Predictions of a model fitted to DFT for real and hypothetical materials (not simulated directly).

crystal; space group; system; method; remark; result
MgAgGa14; P4/mmm; -; ML-DFT (r2SCAN); -; plasma frequency 8.70 eV
amorphous P42S58; -; -; ML-r2SCAN+rVV10; a learned potential made the glass; Young's modulus 13.5 GPa
Na2CdSiSe2S2; Fmm2, #42; sulfur-site fluorine; ML-r2SCAN+rVV10 with HSE06 band edges; further charges may be stable; transition level above valence band (0/-1) 2.20 eV
Y2V4AsGe3; P-4m2; -; ML-DFT (r2SCAN); -; plasma frequency 2.24 eV